Surrogate-model predictions

[ML-estimated HSE06] 4H-SiC in P63mc, first-neighbour pair formed by a vacant Si site and a single Te atom replacing C: charge-neutral pair binding energy = 6.76 eV